Calculated results with some random noise added

| Formula | Space group | Case | Functional | Binding energy (energy released on pairing) for EF at midgap [eV] |
|---|---|---|---|---|
| 4H-SiC | P6₃mc, hexagonal | (Cl_C–Al_Si) defect complex | approximate HSE06 | 1.6 |